To the reader: each result here is what a machine-learned model estimates the named functional would give, not a calculation or measurement. Some random noise has been added.

ML-estimated HSE06 pair binding energy (energy of the isolated neutral defects minus that of the neutral pair) for a pair of adjacent defects in Cu2O (Pn-3m) comprising the Te-on-O substitution and a single Au interstitial: 0.38 eV.
Estimated defect-pair binding energy (all species neutral, positive for attraction) for GeO2 (P42/mnm) containing Y on the Ge sublattice and the Ni_i defect as nearest neighbours (ML-estimated HSE06): about 3.6 eV.
For a pair of adjacent defects in wurtzite BeO comprising vanadium occupying one Be site and Ba substituting for Be, the pair stabilization energy (energy saved by combining two neutral defects into a neutral complex) at the ML-estimated HSE06 level of theory is 0.8 eV.
In the ML-estimated HSE06 description of one Pt atom in an interstitial position and the Cr_i defect on neighbouring sites in litharge-type SnO, the binding energy (energy released when two neutral defects form a neutral pair) is 1.3 eV.
Result for the C-on-As substitution in the first coordination shell of a single Br atom replacing As in InGaAs2 (P-4m2) (remark: all defects neutral), ML-estimated HSE06 level, defect-pair binding energy: 1.1 eV.
For the pair binding strength (energy by which the neutral pair lies below its separate neutral constituents) for a complex of the Si-on-S substitution and the S vacancy at nearest-neighbour separation in MoS2 (P63/mmc), the ML-estimated HSE06 value is 1.2 eV.
Note on a defect pair in BAs with a single Sc atom replacing B next to O on the As sublattice: neutral-state binding energy with ML-estimated HSE06 is about 3.7 eV.
In this work, the defect-pair binding energy for a defect pair in fluorite CaF2 with interstitial vanadium next to an extra O atom between lattice sites (remark: all defects neutral) at the ML-estimated HSE06 level is 7.8 eV.
For reference, the ML-estimated HSE06 complex binding energy (sum of the two neutral formation energies minus that of the neutral pair) for N at a site normally held by O and Zr at a site normally held by Si side by side in SiO2 (P3221) is 0.0 eV.
Applied to a single Ag interstitial trapped at a vacancy left by a missing Al atom in wurtzite AlN, ML-estimated HSE06 gives the binding energy (neutral pair relative to its separate neutral parts, positive if bound) as 9.1 eV.
